Approximate values: calculated results with some random noise added.

Using approximate HSE06, we find that the E$_{m}$ (3D) for Fe migration by the vacancy mechanism in In2O3 (Ia-3, bixbyite, on In's site, paired with a vacancy of In, charge -3, unpaired electrons: 5) is about 1.61 eV.
Property: pair binding energy (neutral pair from neutral constituents, isolated defects minus complex); system: niobium on the hafnium site neighboring a hydrogen interstitial defect (Nb$_\text{Hf}$–H$_\text{i}$) in monoclinic hafnia; approximate HSE06 value: about 1.8 eV.
The approximate HSE06 functional places the energy to transfer the dopant from the GaAs interior to the interface for C substituting for As or P at the In$_{0.5}$Ga$_{0.5}$P/GaAs(001) interface (1.56×10¹⁴ per cm²) at 0.04 eV.
Modelling vacancy-mediated vanadium diffusion on the platinum sublattice in platinum (Fm$\bar{3}$m, No. 225, fcc) (remark: In r2SCAN the guest polarises the host, so that the supercell has 14 Bohr magnetons at the lowest form, and 4 at the saddle) with approximate r2SCAN, one finds that the Arrhenius activation energy for diffusion is about 1.8 eV.
